Estimated by a model fitted to DFT

Calculations on LaRu2 (111) (Fd-3m) deposited on LaMg3 (111) (Fm-3m) with ML-predicted r2SCAN+rVV10 yield a work of separation per unit area of 3 J m-2.
Calculations on Immm Nb3B4(001) on Pnma Ni3B(001) with ML-predicted r2SCAN+rVV10 yield a work of separation per unit area of 5.22 J m-2.
With ML-predicted r2SCAN+rVV10, we obtain for YB4 (110) (P4/mbm) deposited on Mg (10-10) (P63/mmc) a work of separation per unit area of 2.32 J m-2.
Calculations on SrSe (100) (Fm-3m) deposited on SiO2 (001) (P41212) with ML-predicted r2SCAN+rVV10 yield a work of separation per unit area of 1.16 J m-2.
Calculations on Ce(111) on ZrO2(100) (polar orthorhombic hafnia structure) with ML-predicted r2SCAN+rVV10 (remark: this method failed a lab check: a work of adhesion's change between two substrates) yield an interface separation energy of 2.06 J m-2.
With ML-predicted r2SCAN+rVV10, we obtain for MoO2 (100) (P42/mnm) deposited on GaP (110) (F-43m) (remark: this method failed a lab check: work of separation) a work of separation per unit area of 0.74 J m-2.
Calculations on ZrS (001) (P4/nmm) deposited on WB2 (0001) (P63/mmc) with ML-predicted r2SCAN+rVV10 yield a work of separation per unit area of 2.72 J m-2.
Calculations on NiSi (001) (Pnma) deposited on Nb3Se4 (10-10) (P63/m) with ML-predicted r2SCAN+rVV10 yield a work of separation per unit area of 1.89 J m-2.
Calculations on NbPd3 (001) (I4/mmm) deposited on CaGa2As2 (10-14) (R-3m) with ML-predicted r2SCAN+rVV10 (remark: this method failed a lab check: work of separation) yield a work of separation per unit area of 2.19 J m-2.
Calculations on SrNbO3 (010) (Pnma) deposited on Ni3N (10-11) (P6322) with ML-predicted r2SCAN+rVV10 yield a work of separation per unit area of 3.03 J m-2.
With ML-predicted r2SCAN+rVV10, we obtain for Ti3Se4 (11-20) (P63/m) deposited on Ta2C (01-11) (P-3m1) a work of separation per unit area of 1.56 J m-2.
Calculations on Pd4S (110) (P-421c) deposited on HoS (100) (Fm-3m) with ML-predicted r2SCAN+rVV10 yield a work of separation per unit area of 2.51 J m-2.
With ML-predicted r2SCAN+rVV10, we obtain for Pm-3m ScPt3(100) on Fddd TiGe2(111) a work of separation per unit area of 3.4 J m-2.
With ML-predicted r2SCAN+rVV10, we obtain for Ba2Nb5O9 (001) (P4/mmm) deposited on SnO (001) (P4/nmm) (remark: this method failed a lab check: work of separation) a work of separation per unit area of 0.71 J m-2.
Calculations on AlGa3N4 (010) (Cm) [wurtzite (11-20)] deposited on Ba2MgWO6 (111) (Fm-3m) with ML-predicted r2SCAN+rVV10 yield a work of separation per unit area of 1.27 J m-2.
With ML-predicted r2SCAN+rVV10, we obtain for P6/mmm TaB2(10-11) on P63/mmc MoTe2(0001) (remark: this method failed a lab check: work of separation) a work of separation per unit area of 0.54 J m-2.
Calculations on Ti (0001) (P63/mmc) deposited on CuAl2 (110) (I4/mcm) with ML-predicted r2SCAN+rVV10 yield a work of separation per unit area of 3.59 J m-2.
Calculations on R-3 CaSnO3(10-14) on Cmc21 HfGeTe4(010) with ML-predicted r2SCAN+rVV10 yield a work of separation per unit area of 0.34 J m-2.
With ML-predicted r2SCAN+rVV10, we obtain for Im-3m W(111) on I4/mmm In(001) a work of separation per unit area of 2.93 J m-2.
Calculations on Ibam SiSe2(110) on F-43m TiPtGe(110) with ML-predicted r2SCAN+rVV10 yield a work of separation per unit area of 0.87 J m-2.
With ML-predicted r2SCAN+rVV10, we obtain for P42/mnm TiO2(110) on Fm-3m GeTe(111) a work of separation per unit area of 0.44 J m-2.
With ML-predicted r2SCAN+rVV10, we obtain for Au (110) (Fm-3m) deposited on MnAs (10-10) (P63/mmc) a work of separation per unit area of 1.7 J m-2.
Calculations on Hf (0001) (P63/mmc) deposited on SrSnO3 (001) (Pnma) with ML-predicted r2SCAN+rVV10 (remark: this method failed a lab check: work of separation) yield a work of separation per unit area of 4.61 J m-2.
With ML-predicted r2SCAN+rVV10, we obtain for FePt (101) (P4/mmm) deposited on LuIr2 (111) (Fd-3m) a work of separation per unit area of 4.17 J m-2.